Q: What does ML-r2SCAN meta-GGA give for melt-quenched amorphous 45.7SiO2·40BaO·14.3Ta2O5 (remark: a learned potential made the glass)?
A: The static dielectric constant is 10.8.

Task: estimate the ML-r2SCAN with HSE06's shift result for melt-quenched amorphous 43.9Ta2O5·34.5HfO2·14.4ZrO2·7.2TiO2 (remark: a learned potential made the glass; this method failed a lab check).
Answer: estimated Tauc gap 4.64 eV